hexagonal Ir₆Ge₂Si (P6₃/mmc) by ML-DFT-r2SCAN -> ħω_p 3.79 eV
cubic K₃ScTe₃(100) slab (P2₁3) by ML-r2SCAN+rVV10 -> ionization potential 4.17 eV
rhombohedral Cu₂InAl (R-3m) by ML-DFT-r2SCAN -> estimated Eg 0.00 eV
monoclinic Ag₂Ga₂Te₃Se (C2), Si_Ga, at the chemical potential limit most favorable to the defect by ML-r2SCAN+rVV10 with HSE06 band edges (remark: further charges may be stable) -> formation energy ΔEf with the Fermi level at the center of the bandgap 0.72 eV
Hf(0001) on top of ZrC(001) by ML-r2SCAN+rVV10 (remark: this method failed a lab check) -> separation work 3.22 J/m^2
La (Fm-3m), dilute Al solute by ML-DFT-r2SCAN -> enthalpy of solution from the pure element -0.58 eV
monoclinic GeRuTe (P2₁/c) by ML-DFT-HSE06 -> high-frequency dielectric constant ε∞ 17.4
orthorhombic Ti₂CBi (Pmmm) by ML-DFT-r2SCAN -> orientation-averaged linear expansion coefficient α(300 K) 9.5 ppm/K
orthorhombic Rh₂Zn(013) slab (Pnma) by ML-DFT-r2SCAN -> E_vac − EF 4.88 eV
In5Se5Br (Pmn21) by ML-r2SCAN+rVV10 -> me* 0.46 m0
monoclinic TiNb₅C₄(11-2) slab (C2/m) by ML-DFT-r2SCAN -> surface energy σ 2.16 J/m^2
HfSiO₄–Pd interface by ML-DFT-r2SCAN (remark: a learned potential made the glass; this method failed a lab check) -> effective workfunction Φ_eff 5.17 eV
HoZr2Pb (Cmcm) by ML-DFT-r2SCAN (remark: without LO-TO splitting) -> highest Γ-point phonon frequency 185 1/cm
amorphous Co70Nb20Ni6Al4 by ML-DFT-r2SCAN (remark: a learned potential made the glass) -> E_form 0.04 eV/atom
cubic Al₈SbAs₇ (F-43m), Mg_Al by ML-DD-RSH-CAM (remark: further charges may be stable) -> (0/1-) CTL above the VBM 0.29 eV
tetragonal Sr₂Bi (I4/mmm) by ML-r2SCAN+rVV10 -> orientation-averaged linear expansion coefficient α(300 K) 19.0 ppm/K
a-Mo₀.₅₅Ta₀.₃₇B₀.₀₈ by ML-DFT-r2SCAN (remark: a learned potential made the glass; the modulus is about 15% above a fully relaxed glass's) -> E 169 GPa
rhombohedral InLi₃Re₆Te₃Se₃S₅ (R3c) by ML-DFT-r2SCAN -> formation enthalpy -0.66 eV/atom
orthorhombic HgZn₂Te₂Se (Cmc2₁), Te_Se, at the chemical potential limit most favorable to the defect by ML-r2SCAN+rVV10 with HSE06 band edges (remark: further charges may be stable) -> formation energy ΔEf with the Fermi level at the center of the bandgap -0.01 eV
Zr(10-10) [P6₃/mmc]/Cu₃AsS₄(110) [Pmn2₁] by ML-r2SCAN+rVV10 (remark: this method failed a lab check) -> ideal work of separation (W_sep) 4.40 J/m^2
hexagonal KCoAs₃O₉ (P-6c2) by ML-r2SCAN+U and HSE06 -> high-frequency dielectric constant ε∞ 2.76
orthorhombic Y₂InGa₃O₉(111) slab (Fdd2), from the bulk band edges by ML-DFT-HSE06 -> ionization potential 7.47 eV
Co(0001) on top of SrF₂(111) by ML-r2SCAN+rVV10 with HSE06 band edges -> electron barrier height 3.45 eV
bilayer Nb₃Br₈ by ML-r2SCAN+rVV10 (remark: this method failed a lab check) -> work of adhesion (Wad) 0.235 J/m^2
wolframite indium niobate, Nb_In by ML-DFT-HSE06 (remark: further charges may be stable) -> (0/1-) CTL above the VBM 4.47 eV
tetragonal Mg₂AuHg(112) slab (I4/mmm) by ML-RPBE -> adsorption energy of atomic hydrogen at the GGA-RPBE level 0.20 eV
triclinic K₂Cu(H₂P₂O₇)₂·2H₂O(010) slab (P-1), from the bulk band edges by ML-DFT-r2SCAN -> ionization potential 6.34 eV
interface of β-Ga₁.₇₅In₀.₂₅O₃ with β-In₀.₅Al₀.₅GaO₃, (001) orientation, at the in-plane lattice constant of β-Al₀.₅Ga₁.₅O₃ by an ML model of a dielectric-dependent hybrid with spin–orbit coupling (remark: this method failed a lab check) -> barrier height for electrons going from β-In₀.₂₅Ga₁.₇₅O₃ to β-Al₀.₅In₀.₅GaO₃ 0.11 eV
low-temperature Ru₂Ge₃, V_Ge by ML-DFT-HSE06 (remark: further charges may be stable) -> (1+/0) CTL above the VBM 0.12 eV
Ag2Sn2Ir3Rh3 (Pmm2) by ML-DFT-HSE06 -> estimated Eg 0.00 eV
interface of PbTiO₃ with Ag₀.₅K₀.₅SbO₃, (001) orientation, at the in-plane lattice constant of KTaO₃ by an ML model of a dielectric-dependent hybrid with spin–orbit coupling (remark: this method failed a lab check) -> barrier height for electrons going from PbTiO₃ to K₀.₅Ag₀.₅SbO₃ -1.99 eV
orthorhombic K₂SO₄ (potassium sulfate) (Cmcm) by ML-DFT-HSE06 -> estimated Eg 7.15 eV